Estimates, from a fitted model

For each compound: ML-estimated band gap [eV]; ML-estimated heat of formation [eV per atom]; ML-estimated highest phonon frequency [cm^-1]; ML-estimated thermal conductivity [W/(cm K)]; ML-estimated shear modulus [GPa]
SnSrN2 (space group No. 166) 1.9, -0.57, 574, 0.073, 89
Cs2SmCu3S4 2.0, -1.2, 321, 0.0072, 23.6
MnZnHf2N4 1.8, -1.3, 691, 0.056, 101
CuNb2PS10 1.5, -0.64, 631, 0.0219, 15.2
DyB2Pb6IO10 2.8, -1.9, 1202, 0.0089, 23.6
W2Hg3Cr6S16 1.1, -0.71, 456, 0.0175, 29.5
Y2BaSe4 2.3, -2.2, 216, 0.0153, 27.6
KNa2.1Li0.9WO5 4.1, -2.2, 862, 0.0141, 26.3
PbNi0.25Fe0.75Se2 (space group No. 129) 0.56, -0.42, 247, 0.0089, 16.6
AgAl0.3Ga0.7O2 (space group No. 33) 2.3, -1.6, 807, 0.0140, 25.0
LaBiSSeO0.97Eu0.03 0.47, -1.9, 439, 0.0115, 29.6
Be2.99Cd0.01N2 3.7, -1.2, 1044, 0.259, 182
SbS3O11 5.0, -1.3, 1355, 0.0201, 14.1
Ce2Fe2Si2O9 2.9, -3.0, 947, 0.0269, 56
RbGaI4O12 4.1, -0.77, 833, 0.0096, 17.5
GaPN2 3.2, -0.45, 961, 0.194, 91